Machine-learning estimates, not calculations

formula	case	method	result
ferroelectric orthorhombic HfO2	indium-for-hafnium substitution paired with a lutetium-for-hafnium substitution	estimated HSE06	binding energy (positive if they attract) (In_Hf(0) + Lu_Hf(0) → In_Hf–Lu_Hf(0)) 0.79 eV
corundum (Al2O3)	tin-for-aluminum substitution paired with chromium in an interstitial position	ML-predicted HSE06	binding energy (positive if they attract) (Sn_Al(-1) + Cr_i(0) → Sn_Al–Cr_i(-1)) 0.95 eV